crystal	space group	theory	predicted band gap [eV]
monoclinic ZrNa5P3	P21/c, #14	ML-HSE06 hybrid DFT	1.91
Rb4ThMo4O16	C2/c	ML-HSE06 hybrid DFT	5.31
hexagonal Bi3Sr2BaLi3	P63/mcm, #193	ML-HSE06 hybrid DFT	0.97
tetragonal BeZnTe2	I-42d, #122	ML-HSE06 hybrid DFT	2.75
orthorhombic CaSrSi	Pnma, #62	an ML model of an optimally tuned hybrid with spin-orbit coupling	0.87
monoclinic Ba5Ru2Te11	P21, #4	ML-HSE06 hybrid DFT	0.50
monoclinic Al6Mg2CaTe3Se9	P2/m, #10	ML-GW (G0W0 from r²SCAN)	3.45
trigonal Ba(OH)2 (barium hydroxide)	P-3m1, #164	ML-HSE06 hybrid DFT	5.46
triclinic C15H11Cl2N3O2S	P-1, #2	ML-HSE06 hybrid DFT	3.52
monoclinic Ag2P2O7	C2/c, #15	ML-HSE06 hybrid DFT	2.01
orthorhombic ZnCaSrAs2	Cmc21, #36	ML-HSE06 hybrid DFT	1.19
SrY4Hf2Si2Se7	Cmmm	ML-HSE06 hybrid DFT	0.00
BiCu3I3Cl3	P-31m	ML-HSE06 hybrid DFT	2.30
cubic ZrNH	F-43m, #216	ML-HSE06 hybrid DFT	2.56
BaSrTaAlO6	C2/m	ML-DD-r²SCANH	6.13
cubic Pd5LiSe8	F-43m, #216	ML-HSE06 hybrid DFT	0.00